Predictions of a model fitted to DFT for known or invented materials (not first-principles results)

Calculations on the Zn self-interstitial in MnZn2O4 [#95] (growth conditions giving the lowest defect formation energy) with ML-r²SCAN with HSE06 band edges (remark: further charges may be stable) yield an E_form (E_F at midgap) of 1.56 eV. Calculations on YbGaBS3 [#14] with ML-DFT-r2SCAN yield a formation energy of -1.10 eV per atom.